Output of a DFT surrogate for real and hypothetical materials.

Crystal	Symmetry	Case	Functional	Remark	Result
Ca0.5Pb0.5HfO3/Ba0.5Sr0.5TiO3 on LSAT(001)	-	-	an ML model of a dielectric-dependent hybrid + spin-orbit coupling	this method failed a lab check	electron barrier from the first layer into the second -1.85 eV
V(110)/monazite-type LaPO4(010) interface	-	-	ML-r²SCAN+rVV10 with HSE06 band edges	-	electron barrier 2.82 eV
tuite (Ca3P2O8)	-	neutral V_O, O-rich chemical potentials	ML-r²SCAN+U	-	formation energy 5.21 eV
stack of two TiTeS monolayers	-	-	ML-r²SCAN+rVV10	this method failed a lab check	work of separation 0.319 J/m²
tetragonal Cs2Cu2GeS4	P4_2/mcm	temperature: 300 K	ML-r2SCAN meta-GGA	-	isotopically pure lattice thermal conductivity 1.13 W/(m K)
Sr(HTeO3)2	P-1	-	ML-r²SCAN and r²SCAN+rVV10	-	static dielectric constant 9.0
monoclinic Sr25Ge2Rh5Au3	P2/m	-	ML-r2SCAN meta-GGA	-	plasma frequency 1.50 eV
monoclinic Ba2ScNbO6	C2/m	neutral V_O, O-rich chemical potentials	ML-r2SCAN meta-GGA	-	formation energy 6.58 eV